# Approximate values from a learned model for known or invented materials (not first-principles results)

Task: estimate the ML-r²SCAN with HSE06 band edges result for a N_Te center in SrCuTeF (P4/nmm, tetragonal) (remark: further charges may be stable).
Answer: transition level above valence band (0/-1) 0.5 eV

Q: What does ML-r²SCAN+rVV10 give for melt-quenched amorphous 65.8SiO₂-25.5Al₂O₃-8.7B₂O₃ (mol%) (remark: a learned potential made the glass)?
A: The formation energy is -3.0 eV/atom.